compound; symmetry; theory; compression modulus [GPa]
Na3AsSe3; P213; ML-r2SCAN; 20.9
Nb3Po2; I4/mmm; ML-LDA; 66
Hf5Ni3; Cmmm; ML-r2SCAN; 139
Li13Y3In3Sn9; P-1; ML-r2SCAN; 43.0
Ca3AgAl3Si2; P-62m; ML-r2SCAN; 68
Ba5As2O2; P4/mmm; ML-r2SCAN; 44.4
Ba2Sr3Pt; Immm; ML-r2SCAN; 13.7
K3Na3TaIn2W3O18; P4bm; ML-r2SCAN; 129